GaSb/Hg₀.₁₂₅Cd₀.₈₁₂₅Mg₀.₀₆₂₅Se heterojunction on a (001) In₀.₂₅Al₀.₇₅Sb substrate | ML-HSE06 + SOC (remark: this method failed a lab check) | VBO (GaSb relative to Hg₀.₁₂₅Cd₀.₈₁₂₅Mg₀.₀₆₂₅Se) 1.29 eV
Zn2InGaO5 in Cm | ML-r2SCAN meta-GGA | total (electronic + ionic) dielectric constant 10.3
gallium ruthenium oxide (Ga₂RuO₂) in I4/mmm, neutral vacancy on the Ru sublattice, Ru-rich | ML-r2SCAN meta-GGA | ΔEf 0.45 eV
V-Ru compound VRu₄ in I4/m, Ru and V on each other's sites, charge: 0 | ML-r2SCAN meta-GGA | defect formation energy E_form of a closely spaced antisite pair 0.10 eV
tetragonal Zr₃GeO₈(001) with a cubic KCl(110) overlayer | ML-r2SCAN+rVV10 (remark: this method failed a lab check) | separation work 0.51 J m⁻²
potassium lanthanum indium telluride (KLa₃In₂Te₃) in P3m1 | ML-r2SCAN+rVV10 | intraband plasma frequency 1.24 eV
YRh2 on GaN(0001) | ML-r2SCAN meta-GGA | areal energy density of the interface 0.97 J m⁻²
Ga-Fe-In compound Ga₆FeIn in P-6m2 | ML-r2SCAN meta-GGA | K0 67 GPa